Estimates, from a fitted model

For each compound: ML-estimated highest phonon frequency [THz]; ML-estimated Debye temperature [K]; ML-estimated average atomic volume [Å³]; ML-estimated total thermal conductivity [W/(m K)]; ML-estimated enthalpy of formation ΔH_f [eV atom⁻¹]
Mn4H26I12O15 (P-1) | 83.9 176 16.88 1.31 -0.93
NaTl₂GaMo₂O₁₁ | 28.7 275 14.73 1.38 -1.69
ScO (scandium monoxide) | 13.4 666 11.30 36.9 -3.18
H₂Sb₄O₁₁ | 58.6 472 10.76 10.2 -1.47
HBr₂Cl | 48.1 127 25.5 1.03 -0.21
Rb₂NaGdF₆ | 13.3 283 17.53 1.51 -3.58
Sr8Al10B12O41 | 40.8 451 13.03 3.22 -3.18
DyVS₀.₀₁O₃.₉₉ | 26.9 418 13.36 7.6 -3.18
K₂NaSc₀.₉₈Cr₀.₀₂F₆ | 15.7 407 15.12 2.37 -3.58
Yb₀.₉₂La₀.₀₈SbO₄ | 23.5 440 12.46 4.89 -2.68
Cu2Sn2Se3O10 | 24.0 295 14.10 2.72 -1.12
MgSnP₂ | 11.1 346 24.7 7.8 -0.42
LaCd2Ag4 | 4.95 189 20.9 19.7 -0.23
SmCl₃O₁₂ | 36.9 288 13.54 1.62 -0.66
NRb₄Br | 8.71 131 36.9 0.76 -0.70
In₅C₃N | 25.4 309 16.35 6.7 0.38